Estimates, from a fitted model

Each compound, then its ML-estimated maximum zone-centre phonon frequency [cm⁻¹]
Li3MoO3Cl3 (R3) is 910
Ce2Ge3Cd6 is 200
Cl6Cs2Eu0.02SrY0.98 is 260
Li0.94Pd0.06Eu2Si3 (C2/m) is 430
Cr2SrTe4 is 230
SmB2C2 is 1300
CsIn0.27Tl0.63Cl3 is 300
Ta2Zn4S9 is 430
Rb2Ga4Se7S4 is 380
TiCoAs is 330
NdH2BrO2 is 2300
AgFeAsHO5 (P-1) is 1700
V0.15Ta0.25Nb0.75S2 is 450
Pr6Mn6SiO23 is 770
Rb2Si4O9 (P-1) is 1200
CsO3 (cesium ozonide) is 1200
Rb2NaIn0.98Ce0.02F6 is 500
Ho2MnCuO6 is 650
Cr2La3O30P9 is 1300
LiAlH8O7 is 3400
Rb3Cr3SnSe7 is 260
Li2B4S7 is 960
K2NaYF6 is 500
KCdC2 is 1700
NiSiN2 is 950
In3SbSe3 is 220
MnV3S6 is 400
ScPSe4 is 500
Ba6LuZnCo3O15 is 760
NdGa3B3.9La0.1O12 is 1300
CaMoO3(SeO3) is 970
SrFe3V0.3P2.7O13 is 1100